# ML estimates for real and hypothetical materials (not simulated directly)

Compound, Symmetry, Theory, Interband ε_2 at 3 eV
Hf3Ti6Cu11Ni2Pd4, R3m, ML-DFT-r2SCAN, 15.5